Estimates for ideal, clean interfaces

With ML-estimated r2SCAN+rVV10, we obtain for Ni2B (101) (CuAl2 structure) covered by Pt (001) (remark: this method has passed no lab check, and failed one on pairs that react) an interfacial work of separation of 4.3 J m⁻².
Calculations on antifluorite K2S (111) with an antifluorite K2Te (111) overlayer with ML-estimated r2SCAN+rVV10 yield an interfacial work of separation of 0.3 J m⁻².
Calculations on hexagonal CdS (10-10) with a β′-TaRu (111) overlayer with ML-estimated r2SCAN+rVV10 (remark: this method failed a lab check: work of separation) yield an interfacial work of separation of 2 J m⁻².
With ML-estimated r2SCAN+rVV10, we obtain for cuprite Cu2O (110) with a tetragonal Ca4As2O (001) overlayer an interfacial work of separation of 2 J m⁻².